Learned estimates of DFT results for materials that may not exist (not first-principles results):

Calculations on Y6IrAs2 (P-62m, hexagonal) with ML-r²SCAN+rVV10 yield a G of 38 GPa.
With ML-r²SCAN+rVV10, we obtain for K2NiC2 (P-3m1, trigonal) a G of 17 GPa.
With ML-r2SCAN, we obtain for SrLaInSi9 (I4/mmm, tetragonal) a G of 36 GPa.
With ML-r²SCAN+rVV10, we obtain for ordered Rb0.5Na0.5AgCl2 (I222, orthorhombic) a G of 8 GPa.
With ML-r2SCAN, we obtain for Li2ReI6 (P-31m, trigonal) a G of 7 GPa.
With ML-r2SCAN, we obtain for CaIn2TiO6 (C2, monoclinic) a G of 56 GPa.
With ML-r2SCAN, we obtain for V3Fe6As5 (Amm2, orthorhombic) a G of 52 GPa.
With ML-r2SCAN, we obtain for Mn4NbN4 (P-42m) a G of 61 GPa.